Learned estimates of DFT results for possibly hypothetical materials (not simulated directly):

## TmLi4B [P6/mmm, no. 191], (10-12) face
ML-RPBE results
adsorption energy of H by RPBE: -0.67 eV

## orthorhombic K2Se3 (100)/cubic BaSnO3 (110) heterostructure
ML-r²SCAN+rVV10 with HSE06 band edges results
valence offset (film less substrate): 2.22 eV

## In0.6875Al0.3125P/In0.6875Ga0.3125P heterojunction, strained to ZnS0.5Se0.5 (001)
ML-HSE06 with spin–orbit coupling results
remark: this method failed a lab check
hole barrier from the first layer into the second: -0.17 eV

## Cr2Sn3Ge7Te4Pt10 [R3, no. 146]
ML-HSE06 results
predicted band gap: 0.00 eV

## Tl3PS4 [Pnma, no. 62]
ML-HSE06 results
predicted band gap: 2.60 eV

## orthorhombic Ir3Si4 (100)/zircon-type ZrSiO4 (110)
ML-r²SCAN+rVV10 with HSE06 band edges results
remark: this method failed a lab check
electron barrier: 1.36 eV

## GdCo2Sn [Fm-3m, no. 225]
ML-r2SCAN results
predicted band gap: 0.00 eV

## CoTa2S5 [Cmcm]
ML-HSE06 results
predicted band gap: 0.00 eV

## Pm-3m RuAl(100) on P6/mmm YSi2(10-10)
ML-r²SCAN+rVV10 results
remark: this method failed a lab check
work of separation: 5.85 J/m²

## Cs4Ba6Te5O20 [Pbca], (100) surface
ML-r²SCAN+U results
ionization energy: 4.12 eV

## amorphous titanium magnesium zirconium oxide (Ti0.53Mg0.31Zr0.16O1.69)
ML-r2SCAN results
remark: a learned potential made the glass
static dielectric constant: 22.8

## Bi2Sb2SiO8 [Pcca, no. 54]
ML-r2SCAN results
electronic permittivity: 4.72

## a-Si-Ti-Y-O (cation ratio Si:Ti:Y = 84:11:5)
ML-HSE06 results
remark: a learned potential made the glass
predicted gap with tail states: 5.08 eV

## Mg (10-10)/1L-PdSe2 contact
ML-r²SCAN+rVV10 with HSE06 band edges results
remark: this method failed a lab check
electron barrier: 0.84 eV

## CaRuAl2 [Cmcm, no. 63], (110) face
an ML model of the study of adsorption in HSE06+D4 (starting from r²SCAN's structures) results
adsorption energy of Cl by HSE06+D4: -2.48 eV

## AgBTe2 [Pna21, no. 33], Te-site N (NTe)
ML-HSE06 results
remark: further charges may be stable
transition level above valence band (0/-1): 0.04 eV

## Li2RhCuGa [Imm2, no. 44], (110) face
ML-r2SCAN results
work function: 3.12 eV

## Ag8Al [P-1, no. 2], (101) face
ML-r2SCAN results
work function: 4.36 eV

## Ta2CoAu [P4/nmm, no. 129]
ML-r2SCAN results
predicted band gap: 0.00 eV

## BaTe2 [I4/mcm, no. 140], Te-site Sn (SnTe), defect formation energy minimized over growth conditions
ML-r²SCAN+rVV10 with HSE06 band edges results
remark: further charges may be stable
formation energy with Fermi level in mid gap: 2.01 eV

## Zn3Sn [Pmmn, no. 59], (001) face
ML-r2SCAN results
work function: 4.25 eV

## LaAlO3 [P212121, no. 19], La and O on each other's sites, charge: 0
ML-r2SCAN results
energy to exchange two nearby atoms: 9.13 eV

## CaSnO3/LaInO3 on BaSnO3(001)
an ML model of a dielectric-dependent hybrid with spin–orbit coupling results
remark: this method failed a lab check
hole barrier from the first layer into the second: -0.72 eV

## Pd3Bi2 [P63/mmc, no. 194], (10-10) face
ML-r2SCAN results
work function: 4.27 eV

## amorphous boron aluminum magnesium oxide (B0.62Al0.28Mg0.1O1.45)
ML-r²SCAN+rVV10 results
remark: a learned potential made the glass
Young's modulus: 62 GPa

## a-Ge31Y6.8O42.3N19.9
ML-r2SCAN results
remark: a learned potential made the glass
formation energy: -1.82 eV/atom

## C4H2CuN2O2 [C2/c, no. 15], vacant O site (VO), defect formation energy minimized over growth conditions
ML-r²SCAN with HSE06 band edges results
remark: further charges may be stable
formation energy with Fermi level in mid gap: 1.67 eV

## BeAl2SiAs4 [I-4, no. 82], (211) face
ML-r2SCAN results
surface energy: 1.04 J/m²

## Cd2SeTe (110) contacted by La2Sn5
ML-r²SCAN with HSE06 band edges results
remark: this method failed a lab check
electron barrier: -0.25 eV

## ZnAl2S4 [I-4, no. 82], (100) face, from the bulk band edges
ML-r²SCAN+rVV10 results
ionization energy: 7.77 eV

## Ba6MgHg2Br6O6 [C2/m, no. 12]
ML-r²SCAN+rVV10 results
electron effective mass: 0.79 electron masses

## VNb4S4 [I4/m, no. 87], (001) face
an ML model of the study of adsorption in HSE06 (starting from r²SCAN+rVV10's structures) results
adsorption energy of S by HSE06: -1.34 eV